Properties predicted by machine learning for possibly hypothetical materials:

Crystal; Space group; Functional; Orientation-averaged linear expansion coefficient α(300 K) [ppm/K]
As3 B5 Co13 Mn2; Pnna; ML-DFT-r2SCAN; 11.1
Ir1 Pd1 Si2 Zn4; P-6m2; ML-DFT-r2SCAN; 12.3